Cs2Be3Se4 (Ibam) was studied in ML-r2SCAN, where its modulus of elasticity in shear equals 20 GPa.
Within ML-r2SCAN+U, the LaNb(PO4)2(100) surface (C2) (from the bulk band edges) is found to have an ionization potential (IP) of 5.8 eV.
Within ML-r2SCAN, Ba3AsIrN4Cl3 (P63/m) (at 300 K) is found to have an isotopically pure lattice thermal conductivity of 1.4 W m⁻¹ K⁻¹.
Within ML-r2SCAN+rVV10, hexagonal TaSi2(0001)/hexagonal Ta3AlC2(0001) (remark: this method failed a lab check) is found to have a work per unit area to separate the interface into two free surfaces of 5.4 J/m2.